Estimates for ideal, clean interfaces

At the surrogate r2SCAN+rVV10 level, LaRu<sub>2</sub> (100) on a Zr<sub>3</sub>Te (110) substrate shows a W<sub>sep</sub> of 4.11 J/m^2.
At the surrogate r2SCAN+rVV10 level, ScPdSb (100) on a CaS (100) substrate shows a W<sub>sep</sub> of 0.73 J/m^2.